These calculated values have been blurred a little, so none is exact.

For reference, the approximate r²SCAN partition energy (inside Al0.5Ga0.5As less inside GaAs) for C incorporated on the As sublattice at the Al0.5Ga0.5As-on-GaAs(001) interface (1.56 x 10^14 cm^-2) is -0.25 eV.
The approximate HSE06 functional places the partition energy (inside In0.5Al0.5As less inside InP) for Fe in place of Al or In at the interface of In0.5Al0.5As on InP(001) (1.43×10¹⁴ per cm²) at 0.0 eV.
If approximate HSE06 is used for interfacial Zn occupying Al or Ga lattice sites in the Al0.25Ga0.75As/GaAs(001) heterostructure (1.56 x 10^14 cm^-2), the resulting partition energy (inside Al0.25Ga0.75As less inside GaAs) is 0.04 eV.
Result for interfacial B occupying Ga or In lattice sites in the In0.25Ga0.75N/GaN(0001) heterostructure (2.85 x 10^14 cm^-2), approximate r²SCAN level, partition energy (inside In0.25Ga0.75N less inside GaN): -0.57 eV.
Turning to In in place of Al or Ga at the interface of AlAs on GaAs(001) (1.56×10¹⁴ per cm²), the approximate HSE06 partition energy (inside AlAs less inside GaAs) amounts to 0.0 eV.
Applied to Cl as an interstitial at the interface of In0.25Ga0.75N on GaN(0001) (2.85×10¹⁴ per cm²), approximate HSE06 gives the partition energy (inside In0.25Ga0.75N less inside GaN) as about -0.9 eV.
The predicted partition energy (inside AlN less inside GaN) for S in place of N at the interface of AlN on GaN(0001) (2.85×10¹⁴ per cm²), using approximate r²SCAN, is about 0.63 eV.
Here the partition energy (inside Si0.5Ge0.5 less inside Si) for interstitial Li at the Si0.5Ge0.5/Si(111) interface (1.95 x 10^14 cm^-2) (remark: the alloy is an ordered stand-in) is given by approximate HSE06 as about -0.2 eV.
Note on interfacial C occupying As or P lattice sites in the In0.5Ga0.5P/GaAs(001) heterostructure (1.56 x 10^14 cm^-2): partition energy (inside In0.5Ga0.5P less inside GaAs) with approximate r²SCAN is 0.27 eV.
The value we adopt for the approximate r²SCAN partition energy (inside Ge less inside Si) of the Ge/Si(111) heterostructure with an interfacial Ge or Si atom replaced by Pb (1.95 x 10^14 cm^-2) is 0.06 eV.
Q: What is the approximate r²SCAN partition energy (inside Si0.5Ge0.5 less inside Si) for Tl substituting for Ge or Si at the Si0.5Ge0.5/Si(110) heterointerface (1.19 x 10^14 cm^-2) (remark: the alloy is an ordered stand-in)? A: -0.18 eV.
Result for Be in place of Ga or In at the interface of In0.5Ga0.5As on InP(001) (1.43×10¹⁴ per cm²), approximate r²SCAN level, partition energy (inside In0.5Ga0.5As less inside InP): -0.18 eV.
Note that the approximate r²SCAN partition energy (inside Si0.75Ge0.25 less inside Si) for Cu as an interstitial at the interface of Si0.75Ge0.25 on Si(001) (1.69×10¹⁴ per cm²) (remark: the alloy is an ordered stand-in) is about 0.11 eV.
The partition energy (inside GaAs less inside Ge) that approximate HSE06 assigns to interstitial F at the GaAs/Ge(001) interface (1.55 x 10^14 cm^-2) is about -0.22 eV.
